Predictions of a model fitted to DFT for materials that may not exist (not calculations):

Calculations on the CoSi2 (111)/single-layer MoTe2 junction with ML-r2SCAN+rVV10 yield a unrelaxed work of separation of 0.42 J/m².

With ML-r2SCAN+rVV10, we obtain for the NiAl (110)/single-layer Sb2Te3 junction a unrelaxed work of separation of 1.02 J/m².

Calculations on monolayer SnSe on NiSi2(111) with ML-r2SCAN+rVV10 yield a unrelaxed work of separation of 0.98 J/m².

With ML-r2SCAN+rVV10, we obtain for the Mo (111)/single-layer MoSe2 junction a unrelaxed work of separation of 1.67 J/m².

With ML-r2SCAN+rVV10, we obtain for the CuZn (110)/single-layer GeSe junction a unrelaxed work of separation of 1.12 J/m².

Calculations on the graphite/single-layer SnS2 junction with ML-r2SCAN+rVV10 yield a unrelaxed work of separation of 0.28 J/m².

With ML-r2SCAN+rVV10, we obtain for the NbS2/single-layer WSi2N4 junction a unrelaxed work of separation of 0.33 J/m².

With ML-r2SCAN+rVV10, we obtain for the ZrC (100)/single-layer PtS2 junction a unrelaxed work of separation of 0.84 J/m².

With ML-r2SCAN+rVV10, we obtain for the Ca2N/single-layer MoSi2N4 junction a unrelaxed work of separation of 0.88 J/m².

Calculations on the Nb2CS2/single-layer ZrS3 junction with ML-r2SCAN+rVV10 yield a unrelaxed work of separation of 0.29 J/m².

Calculations on the ZrSiTe/single-layer SnSe junction with ML-r2SCAN+rVV10 yield a unrelaxed work of separation of 0.36 J/m².

Calculations on the HfSiS/single-layer GaTe junction with ML-r2SCAN+rVV10 yield a unrelaxed work of separation of 0.29 J/m².

With ML-r2SCAN+rVV10, we obtain for the NiSi2 (111)/single-layer PtTe2 junction a unrelaxed work of separation of 0.76 J/m².

Calculations on the 1T-TaSe2/single-layer PtSe2 junction with ML-r2SCAN+rVV10 yield a unrelaxed work of separation of 0.29 J/m².

With ML-r2SCAN+rVV10, we obtain for the Pb (111)/single-layer antimonene junction a unrelaxed work of separation of 0.42 J/m².

With ML-r2SCAN+rVV10, we obtain for the Co (10-10)/single-layer WSi2N4 junction a unrelaxed work of separation of 0.54 J/m².